Estimates for ideal, clean interfaces

We ran ML-predicted r2SCAN+rVV10 on a film of Ta2N(0001) on MgAu(110) and found that its work of separation is 3.2 J m⁻².
When a film of Rh2P(111) on TiSb2(101) is calculated with ML-predicted r2SCAN+rVV10, the work of separation is 2.3 J m⁻².
When a film of Bi2S3(100) on ScF3(110) is calculated with ML-predicted r2SCAN+rVV10, the work of separation is 0.5 J m⁻².
When I4/mcm Ta2B(001) on P63/mmc TaS2(0001) is calculated with ML-predicted r2SCAN+rVV10, the work of separation is 2.8 J m⁻².
When a film of PtSb(10-10) on YGe3(010) is calculated with ML-predicted r2SCAN+rVV10, the work of separation is 1.9 J m⁻².
We ran ML-predicted r2SCAN+rVV10 on a film of TiPtGe(110) on CaPtO3(001) and found that its work of separation is 2.5 J m⁻².
When P42/mnm V8N(110) on P63/mmc AgCoO2(10-10) is calculated with ML-predicted r2SCAN+rVV10 (remark: this method failed a lab check: work of separation), the work of separation is 4.1 J m⁻².
When a film of InSe(0001) (P-6m2) on Li2CeN2(0001) is calculated with ML-predicted r2SCAN+rVV10, the work of separation is 0.4 J m⁻².
We ran ML-predicted r2SCAN+rVV10 on a film of BAs(111)B on KYS2(0001) and found that its work of separation is 0.4 J m⁻².
We ran ML-predicted r2SCAN+rVV10 on a film of HfC(100) on CrN(100) (remark: this method failed a lab check: work of separation) and found that its work of separation is 1.5 J m⁻².
We ran ML-predicted r2SCAN+rVV10 on Fm-3m HfC(100) on I4/mmm In(101) and found that its work of separation is 1.5 J m⁻².
We ran ML-predicted r2SCAN+rVV10 on a film of rhombohedral Al2O3(0001) on BaCl2(001) and found that its work of separation is 1.3 J m⁻².
We ran ML-predicted r2SCAN+rVV10 on a film of Bi2GeTe4(0001) on PtF4(100) and found that its work of separation is 0.8 J m⁻².
We ran ML-predicted r2SCAN+rVV10 on Pm-3m LiTl(110) on Pnnm FeSe2(001) (remark: this method failed a lab check: work of separation) and found that its work of separation is 1.3 J m⁻².
When a film of Ni3S2(21-31) on AgAlTe2(110) is calculated with ML-predicted r2SCAN+rVV10 (remark: this method failed a lab check: work of separation), the work of separation is 0.4 J m⁻².
When P6/mmm ZrB2(10-11) on Fm-3m PbTe(110) is calculated with ML-predicted r2SCAN+rVV10 (remark: this method failed a lab check: work of separation), the work of separation is 1.4 J m⁻².
When a film of Tm2O2S(0001) on PtF4(110) is calculated with ML-predicted r2SCAN+rVV10, the work of separation is 1.1 J m⁻².
We ran ML-predicted r2SCAN+rVV10 on a film of TiC(100) on CdZnTe2(100) [zincblende (110)] (remark: this method failed a lab check: work of separation) and found that its work of separation is 0.6 J m⁻².
We ran ML-predicted r2SCAN+rVV10 on a film of PdSi(011) on Ru(10-10) and found that its work of separation is 3.9 J m⁻².
When a film of DyH2(110) on PbTi3O7(100) is calculated with ML-predicted r2SCAN+rVV10 (remark: this method failed a lab check: work of separation), the work of separation is 1.6 J m⁻².
When a film of Cu2CdSiTe4(110) on CaB2O4(001) is calculated with ML-predicted r2SCAN+rVV10, the work of separation is 0.4 J m⁻².
When the Hf(0001)/anatase-structured TiO2(001) interface is calculated with ML-predicted r2SCAN+rVV10 (remark: this method failed a lab check: a work of adhesion's change between two substrates), the work of separation is 2.7 J m⁻².
When a film of Th(111) on Na2S(110) is calculated with ML-predicted r2SCAN+rVV10 (remark: this method failed a lab check: work of separation), the work of separation is 0.8 J m⁻².
When a film of HgCdTe2(100) [zincblende (110)] on BeS(100) is calculated with ML-predicted r2SCAN+rVV10, the work of separation is 0.5 J m⁻².
We ran ML-predicted r2SCAN+rVV10 on a film of Cu(111) on CuNbO3(110) (remark: this method failed a lab check: work of separation) and found that its work of separation is 1.1 J m⁻².
We ran ML-predicted r2SCAN+rVV10 on a film of ScS(100) on Pt2Ge3(100) and found that its work of separation is 1.8 J m⁻².
We ran ML-predicted r2SCAN+rVV10 on the Be(0001)/Pt-ended PtCoO2(0001) interface (remark: this method has passed no lab check, and failed one on pairs that react) and found that its work of separation is 6.2 J m⁻².
We ran ML-predicted r2SCAN+rVV10 on the Pt(111)/YAlO3(010) interface (remark: this method failed a lab check: a work of adhesion's change between two substrates) and found that its work of separation is 2 J m⁻².
We ran ML-predicted r2SCAN+rVV10 on the TiAl(101)/NiGe(210) interface (remark: this method has passed no lab check, and failed one on pairs that react) and found that its work of separation is 2.8 J m⁻².
When a film of LiGa(111) on Mg4Ta2O9(0001) is calculated with ML-predicted r2SCAN+rVV10 (remark: this method failed a lab check: work of separation), the work of separation is 1.3 J m⁻².
When P4/nmm LaCuOS(001) on F-43m ZnS(110) is calculated with ML-predicted r2SCAN+rVV10, the work of separation is 0.8 J m⁻².
When a film of LiF(100) on Pb2ZrTiO6(100) [perovskite (110)] is calculated with ML-predicted r2SCAN+rVV10, the work of separation is 0.6 J m⁻².